Approximate values: calculated results with some random noise added.

For the Si0.75Ge0.25/Si(001) heterostructure with an interfacial Ge or Si atom replaced by Al (1.69×10¹⁴ per cm²) (remark: the alloy is an ordered stand-in), the E_seg (from bulk Si) expected from approximate HSE06 hybrid DFT is -0.22 eV.
The entry for the Sn(100)–GeSe monolayer interface records the approximate r²SCAN+rVV10 work of adhesion W_adh for rigid separation as 0.83 J/m2.
Going by approximate r2SCAN meta-GGA, the binding energy (F_O⁻¹ + F_O⁰ ⇌ (F_O–F_O)⁻¹, energy released on pairing) for a pair made of a F-on-O substitution and a F-on-O substitution in cubic scandium sesquioxide should be 0.10 eV.
Our approximate r²SCAN (VASP, relaxed) estimate of the energy of segregation from the bulk for Se for Si in the film (site 8, with 7 Ti and 3 Si as neighbours) at a contact of amorphous Ti0.50Si0.50 on Si, sample 17 is -1.21 eV.
